Machine-learning estimates, not calculations

Formula	Functional	Remark	Work of separation [J/m²]
film of YbIn(110) (Pm-3m) on LuMg(110) (Pm-3m)	ML-estimated r2SCAN+rVV10	-	2.35
film of Cu(100) (Fm-3m) on ZrRh3(110) (Pm-3m)	ML-estimated r2SCAN+rVV10	-	3.46
film of Pd2B(010) (Pnnm) on K2PdCl4(001) (P4/mmm)	ML-estimated r2SCAN+rVV10	this method failed a lab check: work of separation	0.66
Pmn21 AgCu2PS4(010) on Pnma BiCuS2(001)	ML-estimated r2SCAN+rVV10	-	0.74
film of CuAu3(110) (Pm-3m) on YGe3(010) (Cmcm)	ML-estimated r2SCAN+rVV10	-	3.02
film of Pd(111) (Fm-3m) on IrSi(011) (Pnma)	ML-estimated r2SCAN+rVV10	-	3.69
film of PtSn2(110) (Fm-3m) on YbHg(100) (Pm-3m)	ML-estimated r2SCAN+rVV10	-	2.21
P63/mcm Hf5Si3(10-10) on P213 ZrOS(110)	ML-estimated r2SCAN+rVV10	this method failed a lab check: work of separation	2.61